ML-r²SCAN+rVV10 predicts that Fm-3m NbC(100) on Pbcn W2C(111) has a contact potential difference (CPD) of -0.62 eV.
ML-r²SCAN+rVV10 predicts that Fm-3m Pt(110) on P4/mmm FePt(101) has a contact potential difference (CPD) of 0.66 eV.
ML-r²SCAN+rVV10 gives PrMg2(110)/Cu(111) a contact potential difference (CPD) of -1.63 eV.
ML-r²SCAN+rVV10 predicts that VN(100)/Au(111), lattice match 3 has a contact potential difference (CPD) of -1.50 eV.
ML-r²SCAN+rVV10 predicts that Pm-3m LuMg(100) on P63/mmc Nb2ScC(0001) has a contact potential difference (CPD) of -1.17 eV.
ML-r²SCAN+rVV10 predicts that Ti2AlC(0001)/Cu(100), lattice match 4 has a contact potential difference (CPD) of 0.22 eV.
ML-r²SCAN+rVV10 gives YIr2(111)/NdGa2(0001) a contact potential difference (CPD) of -0.79 eV.
ML-r²SCAN+rVV10 gives Ti5Al2C3(0001)/LaNi2(111) a contact potential difference (CPD) of 1.49 eV.